Estimates for ideal, clean interfaces

surrogate r2SCAN+rVV10 predicts that cubic TiRu(100) on top of hexagonal YB2(10-11) has a work of separation of 4.04 J/m².